Sr$_{4}$La$_{2}$Mg$_{5}$Zn$_{6}$ in No. 51 / ML-PBEsol, from the Fermi surface / average unscreened plasma frequency 2.6 eV
TlBiTeSe in No. 160, (11-23) face / ML-r2SCAN+rVV10 / IP 4.7 eV
Ti2TaFe3 in P4/mmm, (113) surface / ML-DFT (r2SCAN) / electron work function 3.9 eV
CuAu(101) on a W-ended W$_{2}$B(001) (CuAl2 type) substrate / ML-r2SCAN+rVV10 (remark: this method failed a lab check) / work of separation 4.0 J/m2
tetragonal GeO$_{2}$(100)/MgTe(10-10) / ML-r2SCAN+rVV10 with HSE06 band edges / valence band offset of GeO$_{2}$ with respect to MgTe -2.9 eV
Sr$_{2}$SI$_{2}$ in No. 166 / ML-r2SCAN+rVV10 / estimated energy band gap 3.4 eV
Ti$_{3}$Fe$_{4}$Si in No. 229 / ML-DFT (r2SCAN) / shear modulus μ 144 GPa
Ba$_{2}$GaSbO$_{6}$ in No. 87 / ML-r2SCANh / low-frequency dielectric constant 19